Crystal  Symmetry  Method  ω_p,max [eV]
orthorhombic SrRh  Cmcm  ML-r2SCAN meta-GGA  4.48
Hg3In2Te8  P-3m1  ML-r²SCAN+rVV10  2.19
orthorhombic Ba3Zn3Si2  Cmcm  ML-r2SCAN meta-GGA  2.35
tetragonal Rh2AgZn9  P4/mmm  ML-r2SCAN meta-GGA  6.39
ZrNiAl-type DyPdAl  -  ML-r2SCAN meta-GGA  5.17
Zr2Mn2SiAsSe5  P-4m2  ML-r²SCAN+rVV10  2.36
tetragonal BaPt2CuGe  I-4m2  ML-r2SCAN meta-GGA  5.07
orthorhombic FeSe2F  Cmme  ML-r²SCAN+rVV10  5.42